# Predictions of a model fitted to DFT

Crystal & Symmetry & Method & Result \\
\hline
La3MgNi & C2/m & ML-r²SCAN & cohesive energy 3.77 eV/atom \\
Ge$_{4}$Ti & Ibam, no. 72 & ML-r²SCAN+rVV10 & lowest plasmon 17.9 eV \\